Rough figures, taken from calculations and perturbed at random.

The approximate HSE06 data give the highest transition-state energy among solute hops for vacancy-assisted diffusion of substitutional scandium on gallium sites in zinc-blende gallium phosphide (triply negative) as 0.35 eV.
Modelling the interface of CdMgTe (Cd content 93.75%) with CdSeTe (Te content 81.25%) on CdTe(001) with approximate HSE06 with spin–orbit coupling, one finds that the conduction band offset ΔEc (positive if lower in the first layer) is -0.29 eV.
The approximate HSE06 highest transition-state energy among solute hops for S migration by the vacancy mechanism in BeO (P63mc, wurtzite, on O's site, paired with a vacancy of O, charge 0) (remark: At the highest saddle the closed shell isn't the lowest electronic state) is about 4.9 eV.
In the approximate HSE06 description of F migration by the interstitial mechanism in CdTe (F-43m, zinc-blende, charge -1), the migration barrier in all three dimensions is 1.24 eV.
With approximate r2SCAN+rVV10 with HSE06 band edges, the valence band offset ΔEv (positive if lower in the substrate) for I-42d CdSnP2(100) on Pnma CaZrO3(010) is 2.36 eV.
The approximate HSE06 functional places the (0/2-) transition level below the conduction band for a pair made of interstitial nitrogen and interstitial nitrogen in 4H-silicon carbide (P6_3mc, No. 186) at about 0.2 eV.
What does approximate r2SCAN give for the segregation energy E_seg from the Si0.75Ge0.25 interior of an interstitial Cl atom at the Si0.75Ge0.25-on-Si(001) interface (impurity sheet density 1.69×10¹⁴ cm⁻²) (remark: the alloy is an ordered stand-in)? about 0.1 eV.
System: vacancy-assisted diffusion of substitutional nitrogen on oxygen sites in garnet YAG (singly negative) (remark: At the highest saddle the closed shell isn't the lowest electronic state); functional: approximate HSE06; highest transition-state energy among solute hops: 2.72 eV.
